A fitted model's guesses for materials that may not exist (not first-principles results):

Crystal  Method  Remark  Work of separation [J/m²]
R-3m YOF(0001) covered by R-3m Sr2NI(10-14)  ML-r2SCAN+rVV10  this method failed a lab check  0.43
Fm-3m Co(111) on P63/mmc V2GaC(0001), fit 2  ML-r2SCAN+rVV10  this method failed a lab check  5.38
I4/mmm Ba2PbO4(110) covered by I4/mcm RbN3(100), lattice match 2  ML-r2SCAN+rVV10  this method failed a lab check  0.59
Pnma Sb2Se3(101) covered by Fm-3m ScSe(100)  ML-r2SCAN+rVV10  this method failed a lab check  0.84
Fm-3m Al(111) covered by Fm-3m HgF2(111)  ML-r2SCAN+rVV10  this method failed a lab check  3.00
Fm-3m Co2MnSi(111) on P63/mmc LaSeF(0001)  ML-r2SCAN+rVV10  this method failed a lab check  1.62
Ibam Ba2ZnSb2(010) covered by Pm-3m BaSnO3(110)  ML-r2SCAN+rVV10  this method failed a lab check  1.08
P-3m1 SrMg2Sb2(0001) covered by P63/mmc V2GaC(0001)  ML-r2SCAN+rVV10  this method failed a lab check  2.13
F-43m LiZnN(110) covered by Im-3m Li(110)  ML-r2SCAN+rVV10  this method failed a lab check  1.55
Cmcm Ta3N5(001) on Pnnm FeSe2(101)  ML-r2SCAN+rVV10  this method failed a lab check  0.89
P63/mmc BN(0001) covered by Fd-3m TiW(111) [bcc (111)]  ML-r2SCAN+rVV10  this method failed a lab check  0.70
Pm-3m Ti3InN(100) on R-3m KNdS2(0001)  ML-r2SCAN+rVV10  this method failed a lab check  0.25
F-43m AlAs(110) covered by P-1 In4Sn3O12(01-1)  ML-r2SCAN+rVV10  this method failed a lab check  1.79
P4/nmm Ba2OTe(001) covered by Fm-3m LaBi(100), lattice match 2  ML-r2SCAN+rVV10  this method failed a lab check  0.49
I4/mcm CuAl2(110) covered by Pm-3m ErMg(100), lattice match 2  ML-r2SCAN+rVV10  this method failed a lab check  2.79
Fm-3m HfN(100) on P3221 SiO2(10-10), fit 2  ML-r2SCAN+rVV10  this method failed a lab check  2.89
P43212 GeO2(101) covered by Fm-3m KF(100), lattice match 2  ML-r2SCAN+rVV10  this method failed a lab check  0.69
Pm-3m FeNi3(100) covered by Cmcm TiSi2(010)  ML-r2SCAN+rVV10  this method failed a lab check  4.96
Fd-3m ZnAl2S4(100) covered by F-43m GaSb(110)  ML-r2SCAN+rVV10  this method failed a lab check  0.57
P63/mcm Ta5N6(0001) covered by P6/mmm SrPd5(10-10)  ML-r2SCAN+rVV10  this method failed a lab check  3.79
P-3m1 Zn3As2(10-11) covered by I-42m Cu2CdSnTe4(001)  ML-r2SCAN+rVV10  this method failed a lab check  0.59
C2/m In2Ge2O7(111) covered by Fm-3m Rb2S(110)  ML-r2SCAN+rVV10  this method failed a lab check  1.12
P-3m1 La2O3(0001) on I-42d CuPN2(100)  ML-r2SCAN+rVV10  this method failed a lab check  1.50
P-4m2 InGaP2(100) [zincblende (110)] covered by F-43m CdTe(110)  ML-r2SCAN+rVV10  this method failed a lab check  0.54